Neural-network predictions for materials that may not exist (not simulated directly):

## Pt$_{3}$Sn/InAlP$_{2}$ (001) Schottky junction
ML-r2SCAN with HSE06 band edges results
remark: this method failed a lab check
Schottky barrier height for electrons: 1.17 eV

## ZrB12 on β-Ga2O3(001)
ML-r2SCAN with HSE06 band edges results
remark: this method failed a lab check
Schottky barrier height for electrons: 0.14 eV

## ZrNi$_{2}$Ga/GaP (110) Schottky junction
ML-r2SCAN with HSE06 band edges results
remark: this method failed a lab check
Schottky barrier height for electrons: 1.14 eV

## Ru/H-terminated diamond (111) Schottky junction
ML-r2SCAN with HSE06 band edges results
remark: this method failed a lab check
Schottky barrier height for electrons: 4.67 eV

## TiS/InGaP$_{2}$ (110) Schottky junction
ML-r2SCAN with HSE06 band edges results
remark: this method failed a lab check
Schottky barrier height for electrons: 0.82 eV

## ScZn$_{12}$/6H-SiC (000$\bar{1}$) Schottky junction
ML-r2SCAN with HSE06 band edges results
remark: this method failed a lab check
Schottky barrier height for electrons: 2.23 eV

## RhBi/InGaAs$_{2}$ (001) Schottky junction
ML-r2SCAN with HSE06 band edges results
remark: this method failed a lab check
Schottky barrier height for electrons: 0.02 eV

## NbIr/AlGaN$_{2}$ (000$\bar{1}$) Schottky junction
ML-r2SCAN with HSE06 band edges results
remark: this method failed a lab check
Schottky barrier height for electrons: 1.58 eV

## NbNi$_{3}$/Si (111) Schottky junction, with B segregation
ML-r2SCAN with HSE06 band edges results
remark: this method failed a lab check
Schottky barrier height for electrons: 0.60 eV

## ScCu$_{2}$Ga/3C-SiC (100) Schottky junction
ML-r2SCAN with HSE06 band edges results
remark: this method failed a lab check
Schottky barrier height for electrons: 0.30 eV

## YAu/diamond (110) Schottky junction
ML-r2SCAN with HSE06 band edges results
remark: this method failed a lab check
Schottky barrier height for electrons: 4.28 eV

## Al/N-terminated diamond (100) Schottky junction
ML-r2SCAN with HSE06 band edges results
remark: this method failed a lab check
Schottky barrier height for electrons: 3.25 eV

## YIn$_{3}$/Si (110) Schottky junction
ML-r2SCAN with HSE06 band edges results
remark: this method failed a lab check
Schottky barrier height for electrons: 0.48 eV

## NiSb$_{2}$/AlN (10$\bar{1}$0) Schottky junction
ML-r2SCAN with HSE06 band edges results
remark: this method failed a lab check
Schottky barrier height for electrons: 2.78 eV

## MoNi4 on 4H-SiC(0001)
ML-r2SCAN with HSE06 band edges results
remark: this method failed a lab check
Schottky barrier height for electrons: 1.54 eV

## TaNi2Ga on GaAs(001)
ML-r2SCAN with HSE06 band edges results
remark: this method failed a lab check
Schottky barrier height for electrons: 0.60 eV